Properties predicted by machine learning for real and hypothetical materials (not calculations)

Calculations on the BaSi₆/silicon(111) interface, with interfacial Mo with ML-r2SCAN yield an interface energy per unit area of 0.3 J m⁻².
Calculations on PtGe on O-terminated diamond(111) with ML-r2SCAN yield an interface energy per unit area of -2.1 J m⁻².